ML-r²SCAN+rVV10 with HSE06 band edges gives the BaO(110)/Ce(001) interface an electron Schottky barrier of -0.2 eV.

ML-r²SCAN+rVV10 with HSE06 band edges predicts that the LiF(001)/In(101) interface has an electron Schottky barrier of 5.9 eV.

ML-r²SCAN+rVV10 with HSE06 band edges predicts that the LiYF₄(112)/W(110) interface has an electron Schottky barrier of 3.9 eV.

ML-r²SCAN+rVV10 with HSE06 band edges gives the V₂O₅(001)/Ir(111) interface an electron Schottky barrier of 0.5 eV.

ML-r²SCAN+rVV10 with HSE06 band edges predicts that the CaCO₃(101̄4)/Sn(100) interface has an electron Schottky barrier of 3.7 eV.

ML-r²SCAN+rVV10 with HSE06 band edges gives Pd(001) on Bi2O3(010) (bismite structure) an electron Schottky barrier of 1.6 eV.

ML-r²SCAN+rVV10 with HSE06 band edges predicts that the YAlO₃(010)/Ba(110) interface has an electron Schottky barrier of 2.9 eV.

ML-r²SCAN+rVV10 with HSE06 band edges predicts that Rh(111) on Hf-ended SrHfO3(101) (orthorhombic perovskite structure) has an electron Schottky barrier of 3.1 eV.

ML-r²SCAN+rVV10 with HSE06 band edges gives the Sc₂Si₂O₇(110)/TiAl(101) interface an electron Schottky barrier of 1.5 eV.

ML-r²SCAN+rVV10 with HSE06 band edges gives Cu(001) on La2O3(0001) (A-type sesquioxide structure) an electron Schottky barrier of 2.0 eV.

ML-r²SCAN+rVV10 with HSE06 band edges gives the SrF₂(111)/Sb(0001) interface an electron Schottky barrier of 4.1 eV.

ML-r²SCAN+rVV10 with HSE06 band edges predicts that the Li₂O(110)/TiAl(101) interface has an electron Schottky barrier of 2.7 eV.

ML-r²SCAN+rVV10 with HSE06 band edges predicts that the Li₃PO₄(110)/Ni(001) interface has an electron Schottky barrier of 4.4 eV.

ML-r²SCAN+rVV10 with HSE06 band edges gives Sc(0001) on Sr-ended SrZrO3(101) (orthorhombic perovskite structure) an electron Schottky barrier of 0.6 eV.

ML-r²SCAN+rVV10 with HSE06 band edges predicts that the LaScO₃(001)/Sn(100) interface has an electron Schottky barrier of 2.3 eV.

ML-r²SCAN+rVV10 with HSE06 band edges gives Pb(111) on GeO2(100) (rutile structure) an electron Schottky barrier of -0.3 eV.

ML-r²SCAN+rVV10 with HSE06 band edges gives the polar orthorhombic hafnia-type ZrO₂(110)/Al(111) interface an electron Schottky barrier of 1.3 eV.

ML-r²SCAN+rVV10 with HSE06 band edges gives the YVO₄(110)/Ru(0001) interface an electron Schottky barrier of 0.5 eV.

ML-r²SCAN+rVV10 with HSE06 band edges gives the KBr(001)/Au(001) interface an electron Schottky barrier of 2.9 eV.

ML-r²SCAN+rVV10 with HSE06 band edges predicts that the bixbyite-type In₂O₃(110)/Fe(110) interface has an electron Schottky barrier of -0.5 eV.

ML-r²SCAN+rVV10 with HSE06 band edges predicts that TiAl(101) on SrO(110) (rock salt structure) has an electron Schottky barrier of 0.7 eV.

ML-r²SCAN+rVV10 with HSE06 band edges gives the LaAlO₃(112̄0)/Hf(0001) interface an electron Schottky barrier of 1.0 eV.

ML-r²SCAN+rVV10 with HSE06 band edges predicts that the WO₃(001)/Rh(111) interface has an electron Schottky barrier of 0.3 eV.

ML-r²SCAN+rVV10 with HSE06 band edges gives the BaO-terminated BaTiO₃(001)/Rh(111) interface an electron Schottky barrier of 2.4 eV.